Values estimated by a neural network for materials that may not exist (not simulated directly).

Ba5Au2Ga [I4/mcm] by ML-r2SCAN => C_abs/V of a small sphere in water (400–700 nm) 42 μm²/μm³
Ba2MgZn [P4/mmm, tetragonal] by ML-r2SCAN => mean acoustic wave velocity 2.0 km s⁻¹
CsLiInBr3 [P2_1/m, monoclinic] by ML-r2SCAN+rVV10 => E_form (SOC) -1.5 eV/atom
Ca4AuAg3 [P4/mmm, tetragonal] by ML-r2SCAN => unscreened free-carrier plasma energy ħω_p 6.2 eV
YScO3(100)/Ca2GeO4(100) by ML-r2SCAN+rVV10 => d_min (film–substrate) 2.2 Å
Ca4SnSb [P4/mmm, tetragonal] by ML-r2SCAN => product of resistivity and electron mean free path along the most favourable axis 33 ×10⁻¹⁶ Ω m²
Mg(10-10)/CuAl2(110) by ML-r2SCAN+rVV10 => contact potential difference V_CPD -0.8 eV
Mg4Te3S [Pmm2] by ML-r2SCAN+rVV10 and r2SCAN => largest electromechanical coupling k_t² 1.0 %
HfTcAs [P-62m] by ML-r2SCAN => resistivity–mean free path product (ρλ) 18 ×10⁻¹⁶ Ω m²
Hf6Sn2Si [P-62m] by ML-r2SCAN => universal anisotropy index (5G_V/GR + KV/KR − 6) 0.3
LiGa6Si [Cmce] by ML-HSE06 => optical anisotropy Δn 0.28
strontium monotelluride (SrTe) [Fm-3m, cubic], O(Te), in the growth environment that most promotes this defect by ML-r2SCAN+rVV10 with HSE06 band edges (remark: further charges may be stable) => E_f(q = +2, EF = E_VBM) 2.3 eV